Output of a DFT surrogate:

[ML-r²SCAN+rVV10] Sr2Si(001)/YSF(0001) (remark: this method failed a lab check): W_sep = 1.17 J/m²
[ML-r²SCAN with HSE06 band edges] V2Ga5/AlN(0001) interface (remark: this method failed a lab check): n-type Schottky barrier height = 2.79 eV
[ML-r²SCAN+U+rVV10] FrMoBr3 (space group C2/m): hole eff. mass = 6.4 m_0
[ML-r²SCAN+U+rVV10 and HSE06] Ti2Fe2PdIBr7Cl4 (space group P1): total (electronic + ionic) dielectric constant = 7.2
[ML-r²SCAN+rVV10] monolayer MoSe2 on VN(100): Wad (unrelaxed) = 0.61 J/m²
[ML-DFT-r2SCAN] Zr6Ta3Nb3N14O6 (space group P-1): bulk modulus B0 = 224 GPa
[ML-DFT-HSE06] BaZrSe3 (space group Pnma), (010) surface, from the bulk band edges: ionization potential (IP) = 5.10 eV
[ML-DFT-r2SCAN] HfTa4B6 (space group Cmmm): bulk modulus B0 = 289 GPa
[ML-DFT-r2SCAN] CdNi2Se4 (space group Fd-3m), neutral V_Cd, Cd-rich: formation enthalpy = 1.80 eV
[ML-r²SCAN+rVV10] amorphous Ta0.7Al0.22Zr0.08O2.24 (remark: a learned potential made the glass): formation energy per atom (E_form) = -3.10 eV atom⁻¹
[ML-DFT-HSE06] Ca3LaMn2Pb2O11 (space group Amm2): predicted band gap Eg = 0.00 eV
[ML-r²SCAN+rVV10] CuGaSe2(110)/Ta5Ge3(110) (remark: this method failed a lab check): W_sep = 2.49 J/m²